Estimated by a model fitted to DFT

With estimated HSE06, we obtain for the Be–Cu complex (Be_In–Cu_In) in bixbyite indium(III) oxide (No. 206) an E_b for E_F at midgap (isolated defects minus complex) of 0.71 eV.
With ML-estimated HSE06, we obtain for the Ti–Y complex (Ti_Ga–Y_Ga) in zinc-blende gallium(III) arsenide (No. 216) an E_b for E_F at the CBM (isolated defects minus complex) of 0.06 eV.
With surrogate HSE06, we obtain for the Al–Zr complex (Al_Si–Zr_Si) in beta-silicon nitride an E_b for E_F at midgap (isolated defects minus complex) of -0.03 eV.
With ML-predicted HSE06, we obtain for the Ca–Nb complex (Ca_Al–Nb_Al) in theta-aluminum oxide an E_b for neutral defects (isolated defects minus complex) of 4.14 eV.
With surrogate HSE06, we obtain for the Co–Li complex (Co_i–Li_i) in diamond cubic silicon (No. 227) an E_b for E_F at the CBM (isolated defects minus complex) of 0.27 eV.
Calculations on the Al–Mo complex (Al_Si–Mo_Si) in 4H-silicon carbide (No. 186) with surrogate HSE06 yield an E_b for Al_Si⁻ + Mo_Si²⁺ -> (Al_Si–Mo_Si)⁺ (isolated defects minus complex) of 0.95 eV.
Calculations on Li on Cu's site next to interstitial Co in Cu2O (Pn-3m) with ML-estimated HSE06 yield an E_b for Li_Cu⁰ + Co_i⁺ -> (Li_Cu–Co_i)⁺ (isolated defects minus complex) of 0.29 eV.
With surrogate HSE06, we obtain for the C–F complex (C_Ga–F_i) in β-gallium(III) oxide an E_b for C_Ga⁺ + F_i⁻ -> (C_Ga–F_i)⁰ (isolated defects minus complex) of 1.15 eV.
With ML-predicted HSE06, we obtain for the Y–vacancy complex (Y_Mg–Va_O) in rock-salt magnesia an E_b for Y_Mg⁰ + Va_O⁰ + e⁻ -> (Y_Mg–Va_O)⁻ (isolated defects minus complex) of 0.95 eV.
Calculations on the Be–Be complex (Be_C–Be_C) in cubic carbon (C) (No. 227) with ML-HSE06 yield an E_b for Be_C⁻ + Be_C⁻ -> (Be_C–Be_C)²⁻ (isolated defects minus complex) of 1.24 eV.
With ML-estimated HSE06, we obtain for the Be–P complex (Be_Si–P_Si) in alpha-quartz silicon dioxide an E_b for Be_Si⁰ + P_Si⁺ -> (Be_Si–P_Si)⁺ (isolated defects minus complex) of 0.58 eV.
With ML-HSE06, we obtain for Sb on Be's site next to Y on Be's site in wurtzite BeO (P63mc) an E_b for Sb_Be³⁺ + Y_Be⁺ -> (Sb_Be–Y_Be)⁴⁺ (isolated defects minus complex) of -1.94 eV.
Calculations on the Al–N complex (Al_Zr–N_i) in monoclinic zirconium dioxide with ML-estimated HSE06 yield an E_b for Al_Zr⁻ + N_i⁺ -> (Al_Zr–N_i)⁰ (isolated defects minus complex) of 1.29 eV.
With ML-predicted HSE06, we obtain for the Zr–H complex (Zr_Ti–H_i) in anatase (titania) an E_b for Zr_Ti⁰ + H_i⁺ -> (Zr_Ti–H_i)⁺ (isolated defects minus complex) of -0.09 eV.
Calculations on the O–Ga complex (O_N–Ga_i) in wurtzite gallium(III) nitride (No. 186) with surrogate HSE06 yield an E_b for O_N⁺ + Ga_i⁺ + e⁻ -> (O_N–Ga_i)⁺ (isolated defects minus complex) of 0.4 eV.
With ML-estimated HSE06, we obtain for the N–vacancy complex (N_O–Va_Hf) in orthorhombic hafnia (HfO2) (No. 29) an E_b for neutral defects (isolated defects minus complex) of 4.45 eV.
With ML-HSE06, we obtain for the Sc–vacancy complex (Sc_Hf–Va_Hf) in monoclinic ordered Hf0.5Zr0.5O2 (No. 7) (compositionally ordered alloy) an E_b for Sc_Hf⁻ + Va_Hf²⁻ -> (Sc_Hf–Va_Hf)³⁻ (isolated defects minus complex) of -0.01 eV.
With ML-HSE06, we obtain for Y on Mo's site next to a vacancy of Mo in 2H-MoS2 (P63/mmc) an E_b for Y_Mo⁻ + Va_Mo⁰ + h⁺ -> (Y_Mo–Va_Mo)⁰ (isolated defects minus complex) of 1.59 eV.
With surrogate HSE06, we obtain for the N–Ta complex (N_O–Ta_Sc) in bixbyite scandia an E_b for N_O⁴⁺ + Ta_Sc²⁺ -> (N_O–Ta_Sc)⁶⁺ (isolated defects minus complex) of -1.88 eV.
Calculations on the Br–Zn complex (Br_Sb–Zn_Ga) in cubic gallium antimonide with ML-HSE06 yield an E_b for Br_Sb²⁺ + Zn_Ga⁻ -> (Br_Sb–Zn_Ga)⁺ (isolated defects minus complex) of 0.76 eV.
With ML-predicted HSE06, we obtain for the La–Li complex (La_In–Li_Ga) in monoclinic IGZO (InGaZnO4) (No. 10) (compositionally ordered alloy) an E_b for E_F at the VBM (isolated defects minus complex) of 0.26 eV.
With surrogate HSE06, we obtain for the B–Co complex (B_Si–Co_i) in zinc-blende Si0.5Ge0.5 (No. 216) (compositionally ordered alloy) an E_b for B_Si⁻ + Co_i⁺ -> (B_Si–Co_i)⁰ (isolated defects minus complex) of 0.5 eV.
Calculations on the C–Sc complex (C_Y–Sc_Y) in C-type yttria with ML-estimated HSE06 yield an E_b for neutral defects (isolated defects minus complex) of 0.49 eV.
Calculations on the La–vacancy complex (La_Hf–Va_Hf) in zircon-type hafnium orthosilicate with estimated HSE06 yield an E_b for La_Hf⁻ + Va_Hf²⁻ -> (La_Hf–Va_Hf)³⁻ (isolated defects minus complex) of 0.03 eV.
Calculations on the Be–Cr complex (Be_Al–Cr_i) in wurtzite aluminum nitride with estimated HSE06 yield an E_b for E_F at the CBM (isolated defects minus complex) of 0.53 eV.
With ML-estimated HSE06, we obtain for Sc on Ca's site next to interstitial H in CaF2 (Fm-3m) an E_b for E_F at the CBM (isolated defects minus complex) of -0.29 eV.
Calculations on the Te–Na complex (Te_As–Na_i) in zinc-blende aluminum arsenide with estimated HSE06 yield an E_b for neutral defects (isolated defects minus complex) of -0.06 eV.
With surrogate HSE06, we obtain for the Ti–H complex (Ti_Cd–H_i) in sphalerite-type cadmium telluride an E_b for Ti_Cd²⁺ + H_i⁺ -> (Ti_Cd–H_i)³⁺ (isolated defects minus complex) of -0.5 eV.
Calculations on the Be–F complex (Be_B–F_As) in zinc-blende boron arsenide with ML-HSE06 yield an E_b for E_F at midgap (isolated defects minus complex) of 1.74 eV.
With ML-predicted HSE06, we obtain for the Sr–F complex (Sr_Ge–F_i) in α-quartz germania an E_b for neutral defects (isolated defects minus complex) of 1.74 eV.
Calculations on Sn on Zn's site next to Zr on Zn's site in wurtzite ZnO (P63mc) with ML-HSE06 yield an E_b for Sn_Zn²⁺ + Zr_Zn²⁺ -> (Sn_Zn–Zr_Zn)⁴⁺ (isolated defects minus complex) of -1.63 eV.
With estimated HSE06, we obtain for the C–Sc complex (C_La–Sc_La) in hexagonal lanthana an E_b for C_La³⁻ + Sc_La⁰ -> (C_La–Sc_La)³⁻ (isolated defects minus complex) of 0.46 eV.